Estimates, from a fitted model

Table. ML-estimated band gap energy [eV].
Ag$_{0.08}$Tl$_{0.92}$AsSe$_{2}$ is 1.3
Al$_{0.38}$Ga$_{0.62}$P is 2.4
Sr0.85Ca0.15O is 5.6
Mn$_{2.91}$Ca$_{0.09}$Cu$_{2}$O$_{8}$ is 0.9
YbI$_{2.97}$Br$_{0.03}$ is 2.5
CrCuSeO is 1.3
R3m CdAl3.76Ga0.24Sb4S is 1.4
Hf$_{2}$LiN$_{3}$ is 2.2
P2/c CsFe(SO$_{4}$)$_{2}$ is 2.5
MgIrF5.1Na0.9 is 2.8
La$_{4.4}$Y$_{0.6}$Sb$_{2}$S$_{9}$Cl$_{3}$ is 2.3
Zn$_{0.2}$Cu$_{0.8}$Rh$_{2}$O$_{4}$ is 1.1
K2HgH4Se2O2 is 2.4
InBi$_{2}$O$_{4}$Br is 2.3
Mg$_{2}$Mn$_{2}$O$_{5}$ is 2.0
Na$_{2}$Sc$_{4}$SiB$_{2}$S$_{12}$ is 2.6
Zr(MoS$_{4}$)$_{2}$ is 1.5
ErV2Ga0.04Bi0.96O8 is 2.6
Li$_{4}$La$_{2}$TaBO$_{9}$ is 4.8
Bi1.56Sb0.44Te3 is 0.15
CaBr$_{2}$O$_{6}$ is 5.4
Cs2Sn0.95In0.03I5.97 is 1.3
Co$_{6}$TeCl$_{10}$ is 3.0
Fm$\bar{3}$m Cs$_{2}$KHoBr$_{6}$ is 5.5
Tl$_{0.7}$Na$_{0.3}$S$_{2}$ is 2.0
BiOBr$_{0.03}$I$_{0.97}$ is 1.8
Cu2Zn0.25Be0.75GeS4 is 2.4
Ho$_{0.4}$Lu$_{1.6}$Ti$_{2}$O$_{7}$ is 3.6
Ba$_{1.2}$Sr$_{2.8}$OCl$_{6}$ is 6.4
Sr2SmAlSe5 is 2.6
Ti$_{0.98}$Sb$_{0.02}$O$_{2}$ is 3.2
CsBa2EuTa3O11 is 2.8